Estimated by a model fitted to DFT

ML-estimated HSE06 predicts that a nearest-neighbor pair of a Be interstitial and Zn substituting for Ga in monoclinic Ga2O3 has a binding energy (positive if they attract) (between neutral defects) of 4.28 eV. surrogate HSE06 gives magnesium on the silicon site beside iron substituting for silicon in low quartz (SiO2) an energy lowering upon pairing, Fe_Si(-1) + Mg_Si(-1) → Fe_Si–Mg_Si(-2) of 0.13 eV. surrogate HSE06 gives N occupying one O site immediately neighbouring a single N atom replacing O in monoclinic HfO2 [P21/c] a reaction energy gain for N_O(+1) + N_O(+2) → N_O–N_O(+3) of 3.45 eV. estimated HSE06 predicts that substitutional Sn on the Al site immediately neighbouring Zr occupying one Al site in θ-Al2O3 has a fixed-charge binding energy for Sn_Al(-1) + Zr_Al(-1) → Sn_Al–Zr_Al(-2) of 0.6 eV. surrogate HSE06 gives Cr on the Si sublattice adjacent to the Ni_Si substitutional defect in 4H-SiC [P63mc] an energy lowering upon pairing, Cr_Si(0) + Ni_Si(-2) → Cr_Si–Ni_Si(-2) of 0.24 eV. ML-predicted HSE06 gives substitutional P on the Si sublattice paired with substitutional Pd on the Si sublattice in c-Si a binding energy in the neutral charge state of 1.14 eV. ML-predicted HSE06 gives an extra K atom between lattice sites directly beside Au on the Ge sublattice in α-Ge a binding energy for all-neutral constituents of 1.11 eV. surrogate HSE06 hybrid DFT predicts that a complex of interstitial vanadium and interstitial Cl in wurtzite aluminum nitride has an Eb for neutral pair from neutral constituents (energy released on pairing) of 2.41 eV. ML-HSE06 gives Ge on Zr's site next to interstitial C in monoclinic ZrO2 [P21/c] a charge-conserving binding energy for Ge_Zr(0) + C_i(+2) → Ge_Zr–C_i(+2) of 2.02 eV. ML-estimated HSE06 gives B on Ga's site next to Zr on Ga's site in wurtzite GaN [P63mc] a binding energy (positive if they attract) (Fermi level at mid-gap) of 0.16 eV. ML-estimated HSE06 gives Be at a site normally held by Ga immediately neighbouring a single La atom replacing In in InGaZnO4 [P2/m] (an ordered alloy) a binding energy when E_F lies at the conduction band's bottom of 0.18 eV. surrogate HSE06 predicts that Cd on Hf's site next to La on Zr's site in HfZrO4 [Pc] (an ordered alloy) has a stabilization energy of the pair in Cd_Hf(+1) + La_Zr(+1) → Cd_Hf–La_Zr(+2) of 0.73 eV. ML-estimated HSE06 predicts that Al on C's site next to Sb on C's site in diamond (C) has a stabilization energy of the pair in Al_C(+1) + Sb_C(+1) → Al_C–Sb_C(+2) of 1.94 eV. ML-estimated HSE06 predicts that a nearest-neighbor pair of a Na_i interstitial and Li on the Ti site in rutile TiO2 [P42/mnm] has an association energy for Li_Ti(-3) + Na_i(+1) → Li_Ti–Na_i(-2) of 0.39 eV.